Properties predicted by machine learning for known or invented materials (not first-principles results).

| formula | symmetry | theory | isochoric specific heat capacity (298 K) [J/g·K] |
|---|---|---|---|
| TaBi2AsO8 | No. 1 | ML-r2SCAN+U | 0.288 |
| Cu4NiP2S7 | No. 1 | ML-DFT-r2SCAN | 0.511 |
| GdC2IO6 | No. 15 | ML-DFT-r2SCAN | 0.404 |
| intermetallic CaRh2Al | No. 123 | ML-DFT-r2SCAN | 0.336 |
| RaRuCl6 (radium ruthenium chloride) | No. 15 | ML-r2SCAN+rVV10 | 0.348 |
| intermetallic Mn4Co5Rh15 | No. 82 | ML-DFT-r2SCAN | 0.274 |
| V3Co20Cu7GeAs6 | No. 65 | ML-DFT-r2SCAN | 0.368 |
| Mg16Mn3ZnGe6O32 | Amm2 | ML-r2SCAN+U | 0.681 |
| Ca2Hf3S8 (calcium hafnium sulfide) | No. 12 | ML-r2SCAN+rVV10 | 0.338 |
| CaGdTi2Sb3O14 | No. 82 | ML-DFT-r2SCAN | 0.446 |
| Na3Y4AgSe2S6 | No. 166 | ML-DFT-r2SCAN | 0.423 |
| NbZnCd4Au3Se9 | No. 15 | ML-DFT-r2SCAN | 0.227 |
| SrScO(AsO4) | No. 15 | ML-DFT-r2SCAN | 0.521 |
| Ca3AlGe2As3P4 | Cmce | ML-r2SCAN+rVV10 | 0.458 |
| Cu16Si7GeO32 | No. 4 | ML-DFT-r2SCAN | 0.552 |
| intermetallic SrGaIn | No. 62 | ML-r2SCAN+rVV10 | 0.268 |